{"compound": "SnTi₄C₂P", "space_group": "P6̄m2", "method": "ML-DFT (r2SCAN)", "interband ε2 (5 eV)": 12.1}
{"compound": "PtIrCr₄NO", "space_group": "R3̄m", "method": "ML-DFT (r2SCAN)", "interband ε2 (5 eV)": 7.66}
{"compound": "Sn₃RhSr", "space_group": "I4mm", "method": "ML-DFT (r2SCAN)", "interband ε2 (5 eV)": 7.21}
{"compound": "La₂Sn₂Ge₄Ir₂Au₃", "space_group": "I4₁md", "method": "ML-DFT (r2SCAN)", "interband ε2 (5 eV)": 8.8}
{"compound": "PdPt4Zn2", "space_group": "R-3m", "method": "ML-DFT (r2SCAN)", "interband ε2 (5 eV)": 5.33}
{"compound": "Ru₂WSc", "space_group": "P4/mmm", "method": "ML-DFT (r2SCAN)", "interband ε2 (5 eV)": 15.4}
{"compound": "MgF₂Al", "space_group": "P6₃/mmc", "method": "ML-DFT (r2SCAN)", "interband ε2 (5 eV)": 0.639}
{"compound": "Pd₂AgLa₃", "space_group": "Cmmm", "method": "ML-DFT (r2SCAN)", "interband ε2 (5 eV)": 8.7}